BaGdCo10Sb3N3 (Cmcm) by ML-r²SCAN => ε2^inter(0.75 eV) 32
molybdenum(110) deposited on yttrium orthoaluminate (001) (orthorhombic perovskite structure) by ML-r²SCAN+rVV10 => interfacial distance 1.7 Å
YCa2Pd4 (Immm) by ML-r²SCAN => reflectivity at 633 nm 50 %
Gd₃Al₅O₁₂ garnet by ML-r²SCAN and HSE06 => frequency of the strongest IR mode 527 1/cm
YSc₂Mg₆ (P6/mmm, No. 191) by ML-r²SCAN => LSPR quality factor −ε′/ε″ (λ = 633 nm) 0.6
La₃HgC (C2/m, No. 12) by ML-r²SCAN => DOS at EF 0.8 per eV per atom
hexagonal niobium nitride (10-10)/cubic barium stannate (100) interface by ML-r²SCAN+rVV10 => dipole-induced potential shift at the interface 1.5 eV
BaInPSe (R3m, No. 160) by ML-r²SCAN+rVV10 => predicted direct band gap with SOC 1.0 eV
KReO₄ (I4₁/a, No. 88) by ML-r²SCAN => first-moment Debye temperature 690 K
Rb₂LiVO₄ (I222, No. 23) by ML-r²SCAN => frequency of the highest polar LO mode 896 1/cm
M'-GdTaO₄(001) on a cubic lanthanum aluminate (100) substrate by ML-r²SCAN+rVV10 with HSE06 band edges (remark: 4f levels left out) => CBM of GdTaO₄ relative to LaAlO₃ 0.1 eV
Mn₂P₂O₇ (C2/c, No. 15), for T = 300 K by ML-r²SCAN => phonon thermal diffusivity Dph 1.1 mm²/s
Ca₈SiBi₃Te₂Pt (Cm, No. 8) by ML-r²SCAN+rVV10 => reflectivity at 450 nm 36 %
RaCa₂PbCl₈ (P6₃/mmc, No. 194) by ML-r²SCAN => r2SCAN gap without SOC 4.6 eV
Ba₂Mg₂O₃ (C2/m, No. 12) by ML-r²SCAN + SOC => conduction-band spin splitting Δc 0 meV
MgCdSe2 (P3m1) by ML-HSE06 => optical reflectivity at photon energies below Eg 0.15